# A fitted model's guesses for materials that may not exist (not simulated directly)

RhGa$_3$Mn$_2$Y$_2$ in Pnnm, #58 was studied in ML-r²SCAN, where its imaginary part of the dielectric constant at a wavelength of 633 nm equals 20.6. Rh$_3$Y$_5$ in P6$_3$/mcm, #193 was studied in ML-r²SCAN, where its imaginary part of the dielectric constant at a wavelength of 633 nm equals 20.0. Cu$_{15}$Sr in P$\bar{6}$m2, #187 was studied in ML-r²SCAN, where its imaginary part of the dielectric constant at a wavelength of 633 nm equals 11.3. Within ML-r²SCAN, Mg5Hf3As8 in R-3m is found to have an imaginary part of the dielectric constant at a wavelength of 633 nm of 13.3. Sc$_{12}$C$_5$N in C2/m, #12 was studied in ML-r²SCAN, where its imaginary part of the dielectric constant at a wavelength of 633 nm equals 9.4. AlBeTi$_4$ in P4/mmm, #123 was studied in ML-r²SCAN, where its imaginary part of the dielectric constant at a wavelength of 633 nm equals 25.0. Within ML-r²SCAN, Au$_2$Mg$_3$Ba in C2/m, #12 is found to have an imaginary part of the dielectric constant at a wavelength of 633 nm of 12.8. Pt$_9$Sc$_2$Si in P4/mmm, #123 was studied in ML-r²SCAN, where its imaginary part of the dielectric constant at a wavelength of 633 nm equals 29.7. Tb₃PdAl₃Ga₂ in #189 was studied in ML-r²SCAN, where its imaginary part of the dielectric constant at a wavelength of 633 nm equals 23.8. Within ML-r²SCAN, BaInO3 in Pm-3m is found to have an imaginary part of the dielectric constant at a wavelength of 633 nm of 0.8. Y$_3$AsSe$_2$ in C2/m, #12 was studied in ML-r²SCAN, where its imaginary part of the dielectric constant at a wavelength of 633 nm equals 1.4. Au$_5$Cr in C2/m, #12 was studied in ML-r²SCAN, where its imaginary part of the dielectric constant at a wavelength of 633 nm equals 14.5. Zr2GaSi4SnGe2 in Amm2 was studied in ML-r²SCAN, where its imaginary part of the dielectric constant at a wavelength of 633 nm equals 32.3. Ni$_2$Mg$_3$Sc$_3$ in P$\bar{6}$2m, #189 was studied in ML-r²SCAN, where its imaginary part of the dielectric constant at a wavelength of 633 nm equals 15.7. Within ML-r2SCAN+rVV10, Bi$_4$Sr$_4$P$_3$C in Imm2, #44 is found to have an imaginary part of the dielectric constant at a wavelength of 633 nm of 10.9. Ba$_3$In$_8$HPt$_{10}$ in Cmm2, #35 was studied in ML-r²SCAN, where its imaginary part of the dielectric constant at a wavelength of 633 nm equals 15.7. PtInAlTiY in R$\bar{3}$m, #166 was studied in ML-r²SCAN, where its imaginary part of the dielectric constant at a wavelength of 633 nm equals 18.9. CeIrSi3 in I4mm was studied in ML-r²SCAN, where its imaginary part of the dielectric constant at a wavelength of 633 nm equals 23.3. Ga$_{12}$ScAg$_3$ in P4/mmm, #123 was studied in ML-r²SCAN, where its imaginary part of the dielectric constant at a wavelength of 633 nm equals 29.0. Within ML-r²SCAN, Co4Zn in I4/m is found to have an imaginary part of the dielectric constant at a wavelength of 633 nm of 17.4. Within ML-r²SCAN, LuNi5 in Immm is found to have an imaginary part of the dielectric constant at a wavelength of 633 nm of 22.4. InTi$_3$B$_2$C$_2$ in P$\bar{6}$m2, #187 was studied in ML-r²SCAN, where its imaginary part of the dielectric constant at a wavelength of 633 nm equals 20.4. Pt$_5$AgMg$_6$ in P2/m, #10 was studied in ML-r²SCAN, where its imaginary part of the dielectric constant at a wavelength of 633 nm equals 16.0. Fe$_4$Mn in I4/m, #87 was studied in ML-r²SCAN, where its imaginary part of the dielectric constant at a wavelength of 633 nm equals 16.4.